Estimated by a model fitted to DFT

With ML-r2SCAN+rVV10, we obtain for monoclinic Ir4Si5(10-1) grown on cubic ZrN(100) a separation work of 2.3 J/m².
Calculations on rhombohedral TeO3(0001) grown on hexagonal Na3P(0001) with ML-r2SCAN+rVV10 yield a separation work of 2.9 J/m².
With ML-r2SCAN+rVV10, we obtain for TiSi2(010) (C54 type) with a Sc(0001) overlayer (remark: this method has passed no lab check, and failed one on pairs that react) an ideal work of separation (W_sep) of 3.4 J/m².
With ML-r2SCAN+rVV10, we obtain for P4/mmm TiAl(110) on Pnma Ru2Si(001) a separation work of 4.1 J/m².
With ML-r2SCAN+rVV10, we obtain for I4/mmm TiH2(112) on P63mc ZnO(10-10) (remark: this method failed a lab check: work of separation) a separation work of 1.7 J/m².
With ML-r2SCAN+rVV10, we obtain for Pm-3m ErMg(110) on I4/m Ti5Te4(100) a separation work of 1.5 J/m².
Calculations on cubic LaRu2(111) grown on monoclinic Pd7Se2(100) with ML-r2SCAN+rVV10 yield a separation work of 3.5 J/m².
Calculations on tetragonal Ta5Si3(110) grown on cubic ScPtSb(110) with ML-r2SCAN+rVV10 (remark: this method failed a lab check: work of separation) yield a separation work of 3 J/m².
With ML-r2SCAN+rVV10, we obtain for hexagonal YSi2(10-10) grown on cubic PdCu3(100) a separation work of 3.1 J/m².
Calculations on orthorhombic CrB(111) grown on cubic C(111) with ML-r2SCAN+rVV10 (remark: this method failed a lab check: work of separation) yield a separation work of 4.8 J/m².
With ML-r2SCAN+rVV10, we obtain for cubic NiMnSb(111) grown on hexagonal Na3As(0001) (remark: this method failed a lab check: work of separation) a separation work of 1.1 J/m².
Calculations on hexagonal Re(10-10) grown on tetragonal Nb4N5(100) with ML-r2SCAN+rVV10 yield a separation work of 3.2 J/m².
Calculations on Pm-3m ScF3(110) on P63mc InN(11-20) with ML-r2SCAN+rVV10 yield a separation work of 1.1 J/m².
Calculations on rutile-structured ZnF2(110) with a Ni(001) overlayer with ML-r2SCAN+rVV10 (remark: this method failed a lab check: a work of adhesion's change between two substrates) yield an ideal work of separation (W_sep) of 1 J/m².
Calculations on Pb(111) on Ta2Si(101) (CuAl2 structure) with ML-r2SCAN+rVV10 (remark: this method has passed no lab check, and failed one on pairs that react) yield an ideal work of separation (W_sep) of 1.9 J/m².
Calculations on scheelite-structured BaWO4(101) with a Cu(111) overlayer with ML-r2SCAN+rVV10 (remark: this method failed a lab check: a work of adhesion's change between two substrates) yield an ideal work of separation (W_sep) of 0.5 J/m².
Calculations on orthorhombic ScGe(010) grown on tetragonal Sn(110) with ML-r2SCAN+rVV10 yield a separation work of 1.5 J/m².
Calculations on TiSi2(010) [Fddd] grown on rhombohedral Cs2O(0001) with ML-r2SCAN+rVV10 (remark: this method failed a lab check: work of separation) yield a separation work of 0.6 J/m².
With ML-r2SCAN+rVV10, we obtain for cubic Li(100) grown on cubic SrSe(100) (remark: this method failed a lab check: work of separation) a separation work of 0.5 J/m².
Calculations on C2/m Ta2Te3(20-1) on Pnma Sr3SiO(100) with ML-r2SCAN+rVV10 (remark: this method failed a lab check: work of separation) yield a separation work of 1 J/m².
Calculations on tetragonal CrO2(100) grown on orthorhombic Sr2SnS4(100) with ML-r2SCAN+rVV10 (remark: this method failed a lab check: work of separation) yield a separation work of 0.6 J/m².
With ML-r2SCAN+rVV10, we obtain for tetragonal RuO2(101) grown on tetragonal Ga2AsP(001) [zincblende (100)] (remark: this method failed a lab check: work of separation) a separation work of 1 J/m².
With ML-r2SCAN+rVV10, we obtain for cubic Cu(110) grown on tetragonal HfH2(112) a separation work of 2.5 J/m².
With ML-r2SCAN+rVV10, we obtain for hexagonal MoC(10-10) grown on cubic Y2C3(110) a separation work of 3.3 J/m².
Calculations on hexagonal TiB2(0001) grown on monoclinic Zn2V2O7(110) with ML-r2SCAN+rVV10 (remark: this method failed a lab check: work of separation) yield a separation work of 4.3 J/m².
Calculations on hexagonal WB2(0001) grown on cubic Ti3AlN(111) with ML-r2SCAN+rVV10 yield a separation work of 6.1 J/m².
Calculations on tetragonal WB(001) grown on cubic ScSe(100) with ML-r2SCAN+rVV10 yield a separation work of 2.1 J/m².
With ML-r2SCAN+rVV10, we obtain for cubic Li3NbO4(100) grown on cubic ZnTe(100) a separation work of 0.6 J/m².
With ML-r2SCAN+rVV10, we obtain for cubic ScPt3(110) grown on cubic Y2C3(110) a separation work of 3.8 J/m².
With ML-r2SCAN+rVV10, we obtain for hexagonal Hf(10-10) grown on cubic CaS(100) (remark: this method failed a lab check: work of separation) a separation work of 1.2 J/m².
Calculations on cubic VIr3(111) grown on cubic LaRh2(111) with ML-r2SCAN+rVV10 yield a separation work of 3.7 J/m².
With ML-r2SCAN+rVV10, we obtain for ilmenite-structured ZnTiO3(0001) with a Sr(001) overlayer (remark: this method failed a lab check: a work of adhesion's change between two substrates) an ideal work of separation (W_sep) of 1.9 J/m².